Rough figures, taken from calculations and perturbed at random

wurtzite AlN [P63mc], Ca on Al's site next to S on N's site by approximate HSE -> pairing energy (positive if bound) for Fermi energy at the conduction band edge 0.12 eV
rutile germanium dioxide [P4₂/mnm], interstitial Ag diffusion, doubly positive, unpaired electrons: 1 by approximate r²SCAN -> Em along [0 0 1] 0.68 eV